Surrogate-model predictions

Within estimated r2SCAN+rVV10, YNiSb(100) deposited on InAs(100) is found to have a separation work of 2.19 J/m^2.